compound  symmetry  functional  resistivity times mean free path [×10⁻¹⁶ Ω m²]
FGa2  No. 62  ML-DFT (r2SCAN)  26
BaGaGe2Zn  No. 44  ML-DFT (r2SCAN)  21
La3Al2FeCoSi2  C2/m  ML-DFT (r2SCAN)  45
ScMg4In5  P-43m  ML-DFT (r2SCAN)  13
VW2Mo5  I4/mmm  ML-DFT (r2SCAN)  8
CaZnInGa5GePd2  P-4m2  ML-DFT (r2SCAN)  15
YZr2CdNiPt  Cmm2  ML-DFT (r2SCAN)  19
Mo3FeSi3  Cmcm  ML-DFT (r2SCAN)  22
AuCa8In2  No. 12  ML-DFT (r2SCAN)  39
Ag15AlTi4  No. 123  ML-DFT (r2SCAN)  19
AgMn2Pd5  No. 140  ML-DFT (r2SCAN)  16
Al4Ba8Ga  No. 38  ML-DFT (r2SCAN)  61
CaPt2Si5  Immm  ML-DFT (r2SCAN)  19
CaGaPd  No. 189  ML-DFT (r2SCAN)  15
Au2VZr5  No. 115  ML-DFT (r2SCAN)  28
BBa2Pt6Zn  No. 166  ML-DFT (r2SCAN)  24